# Values estimated by a neural network for materials that may not exist (not calculations)

Crystal; Symmetry; Functional; Result
V2Pd2Pt; P4/mbm; ML-r2SCAN; bulk over shear modulus 2.45
ThOsTa3; #107; ML-r2SCAN; states at Fermi level with spin-orbit coupling 0.92 per eV per atom